compound	symmetry	case	theory	remark	donor level (+1/0) above E_v [eV]
Ba₄Hf₃O₁₀	I4/mmm, No. 139	point defect Nb_{Hf}	ML-r2SCAN with HSE06 band edges	further charges may be stable	3.96
GeO₂	P2₁/c, No. 14	point defect W_{Ge}	ML-r2SCAN meta-GGA	further charges may be stable	3.37
double perovskite Cs₂NaErCl₆	-	point defect Ta_{Er}	ML-DD-RSH-CAM	further charges may be stable; 4f levels left out	5.05
Al₃O₄	P6₃/mmc, No. 194	point defect V_{Al}	ML-r2SCAN with HSE06 band edges	further charges may be stable	0.27
fluorite CaF₂	-	point defect La_{Ca}	ML-HSE06 hybrid DFT	further charges may be stable	8.41
Li₈Sr₂Al₂Sb₂Se₅	R3̄m, No. 166	point defect W_{Sb}	ML-r2SCAN with HSE06 band edges	further charges may be stable	0.27
InGaAs₂	P4̄m2, No. 115	point defect Sn_{In}	ML-r2SCAN+rVV10 with HSE06 band edges	further charges may be stable	0.69
BiSc(BO₃)₂	R3̄, No. 148	point defect Mn_{Sc}	ML-HSE06 hybrid DFT	further charges may be stable	1.17
Li10Re2Se9S3	C2/m	interstitial S	ML-r2SCAN with HSE06 band edges	further charges may be stable	0.35
LiAlTe₂	I4̄2d, No. 122	point defect Mn_{Al}	ML-HSE06 hybrid DFT	further charges may be stable	0.14
double perovskite Sr₂MgWO₆	I4/m, No. 87	point defect Nd_{Sr}	ML-r2SCAN with HSE06 band edges	further charges may be stable; 4f levels left out	3.80
LaVO₄	P2₁/c, No. 14	point defect Cl_{O}	ML-HSE06 hybrid DFT	further charges may be stable	3.18
La₃GaAs₄	P4̄3m, No. 215	point defect V_{La}	ML-HSE06 hybrid DFT	further charges may be stable	0.37
LaScO₃	Pnma, No. 62	point defect Mn_{Sc}	ML-r2SCAN with HSE06 band edges	further charges may be stable	2.66
LaCuTeS	P2₁/c, No. 14	point defect Hᵢ	ML-r2SCAN with HSE06 band edges	further charges may be stable	0.46
Zn₃PtO₅	C2/m, No. 12	point defect N_{O}	ML-HSE06 hybrid DFT	further charges may be stable	0.17
Ba₃Ge₂As₄	C2/c, No. 15	point defect V_{As}	ML-r2SCAN+rVV10 with HSE06 band edges	further charges may be stable	1.12
Li₆InN₃	Pnma, No. 62	point defect V_{In}	ML-HSE06 hybrid DFT	further charges may be stable	1.29
K₂CdO₂	Pbcn, No. 60	point defect N_{O}	ML-HSE06 hybrid DFT	further charges may be stable	0.75
Li₂CdZnF₆	R3, No. 146	point defect V_{F}	ML-r2SCAN with HSE06 band edges	further charges may be stable	4.98
Sc₃Au₃Bi₄	I4̄3d, No. 220	point defect Auᵢ	ML-HSE06 hybrid DFT	further charges may be stable	0.75
In₂GaAlP₄	Pc, No. 7	point defect P_{Ga}	ML-r2SCAN+rVV10 with HSE06 band edges	further charges may be stable	1.19
BeWO₄	P2/c, No. 13	point defect V_{W}	ML-r2SCAN with HSE06 band edges	further charges may be stable	1.54
Cd2SnSiP4	I-4	P vacancy	ML-DD-RSH-CAM	further charges may be stable	0.99